Rough figures, taken from calculations and perturbed at random

formula & case & theory & remark & Fermi-level-dependent binding energy at the host's own trapped hole's level [eV] \\
\hline
cubic In2O3 & Mg replacing an In atom beside Hf in place of one In atom & approximate HSE06 & the host may rearrange around Mg_In(+1) & 0.03 \\